C4H12RuCsO12Sr in P1 | ML-r2SCAN+rVV10 | hole effective mass m_p*: 30.1 mₑ
Pb4O2SBr2 in C2/m | ML-r2SCAN+rVV10 | hole effective mass m_p*: 0.93 mₑ
rubidium tantalate (RbTaO3) in Cmcm | ML-r2SCAN | hole effective mass m_p*: 3.06 mₑ
C8H12ClNO2 in Cc | ML-r2SCAN+rVV10 | hole effective mass m_p*: 9.4 mₑ
C18H18N2O8 in P63 | ML-r2SCAN | hole effective mass m_p*: 9.6 mₑ
Sr2Ru3O8 in C2/m | ML-r2SCAN | hole effective mass m_p*: 5.8 mₑ
Na2Ga9Si6Sb5Pb9O48 in P1 | ML-r2SCAN | hole effective mass m_p*: 6.2 mₑ
SrCuScTe2S in Cmcm | ML-r2SCAN | hole effective mass m_p*: 0.44 mₑ
BaSn4Te5 in Immm | ML-r2SCAN+rVV10 | hole effective mass m_p*: 0.130 mₑ
La2Y9V3O24 in P-1 | ML-r2SCAN | hole effective mass m_p*: 7.8 mₑ
Gd3TcO7 in Cmcm | ML-r2SCAN | hole effective mass m_p*: 3.6 mₑ
Rb2GeO3 in Pnma | ML-r2SCAN | hole effective mass m_p*: 10.0 mₑ
Li2Ni3CrO8 in P1 | ML-r2SCAN+U | hole effective mass m_p*: 3.7 mₑ
Cs4Sr4TbY3Cl24 in P312 | ML-r2SCAN+rVV10 | hole effective mass m_p*: 13.6 mₑ
SrGe2B12O21 in P2 | ML-r2SCAN | hole effective mass m_p*: 6.4 mₑ
SrZrSeO6 in P312 | ML-r2SCAN | hole effective mass m_p*: 5.3 mₑ
C8Se2SOF8 in P-1 | ML-r2SCAN+rVV10 | hole effective mass m_p*: 4.0 mₑ
Na2Al2SeS3 in C2 | ML-r2SCAN | hole effective mass m_p*: 1.77 mₑ
Rb2Sc2ZrTe6 in C2/m | ML-r2SCAN+rVV10 | hole effective mass m_p*: 0.35 mₑ
NaPTeO5 in P-1 | ML-r2SCAN | hole effective mass m_p*: 2.30 mₑ
NaInHfS3 in Cmcm | ML-r2SCAN | hole effective mass m_p*: 0.53 mₑ
SrMgTe2 in P-3m1 | ML-HSE06 with spin-orbit coupling where it matters, averaged at 300 K, over all directions | direction-averaged hole mass from HSE06: 0.53 mₑ
SrZnSi2N4 in I-4 | ML-r2SCAN | hole effective mass m_p*: 1.58 mₑ
Cs3Sr2Br7 in I4/mmm | ML-r2SCAN+rVV10 | hole effective mass m_p*: 5.0 mₑ